# A fitted model's guesses (not calculations)

[ML-r2SCAN meta-GGA] Ti₃Ga in P4₂/n: ΔEf with SOC = -0.32 eV/atom
[ML-r2SCAN meta-GGA] Ba5In2Ge2 in Cmce: ΔEf with SOC = -0.57 eV/atom
[ML-r2SCAN meta-GGA] Ni3PtGa3Al in P4mm: ΔEf with SOC = -0.46 eV/atom
[ML-r2SCAN meta-GGA] CaBiCr2O6 in R3: ΔEf with SOC = -2.21 eV/atom
[ML-r2SCAN+rVV10] ScInTe2 in R-3m: ΔEf with SOC = -0.98 eV/atom
[ML-r2SCAN meta-GGA] SrCa₂Fe₃Co₃Si₆ in I4̄m2: ΔEf with SOC = -0.38 eV/atom
[ML-r2SCAN+rVV10] Ta₆Te₁₂Mo₃S₄O₂ in P3m1: ΔEf with SOC = -0.77 eV/atom
[ML-r2SCAN meta-GGA] Ag2MgGeSeS3 in Cm: ΔEf with SOC = -0.62 eV/atom
[ML-r2SCAN meta-GGA] TlBa₂RuO₆ in C2/m: ΔEf with SOC = -1.94 eV/atom
[ML-r2SCAN meta-GGA] Ca₃MgSe₄ in Cmmm: ΔEf with SOC = -2.05 eV/atom
[ML-r2SCAN+rVV10] TlCdSe3I2 in P-1: ΔEf with SOC = -0.40 eV/atom
[ML-r2SCAN+rVV10] Cs8As2Te in Immm: ΔEf with SOC = -0.68 eV/atom
[ML-r2SCAN meta-GGA] CuTi₄Ta in C2/m: ΔEf with SOC = 0.02 eV/atom
[ML-r2SCAN+rVV10] K2LiThPbSe8 in I222: ΔEf with SOC = -1.11 eV/atom
[ML-r2SCAN+rVV10] BaCdTe₂ in P6₃/mmc: ΔEf with SOC = -1.19 eV/atom
[ML-r2SCAN meta-GGA] BaY6Ir in C2/c: ΔEf with SOC = -0.23 eV/atom
[ML-r2SCAN meta-GGA] Pd₄Mg₅Sn₆ in Cmc2₁: ΔEf with SOC = -0.45 eV/atom
[ML-r2SCAN meta-GGA] Cu₃Ni₇ in C2/m: ΔEf with SOC = 0.03 eV/atom
[ML-r2SCAN meta-GGA] Am₃As₄ in I4̄3d: ΔEf with SOC = -1.20 eV/atom
[ML-r2SCAN meta-GGA] Pt₃Sn₄ in C2/m: ΔEf with SOC = -0.47 eV/atom
[ML-r2SCAN meta-GGA] CaZnPt₂Ga in I4̄m2: ΔEf with SOC = -0.80 eV/atom
[ML-r2SCAN meta-GGA] SrSc₃Al₆Ge₂Pt₅Rh₃ in Pm: ΔEf with SOC = -1.05 eV/atom
[ML-r2SCAN meta-GGA] Au₈Zn₂Mg₃ in Cmmm: ΔEf with SOC = -0.36 eV/atom
[ML-r2SCAN+rVV10] Hg₃ZrS₂Cl₆ in P2₁/c: ΔEf with SOC = -1.29 eV/atom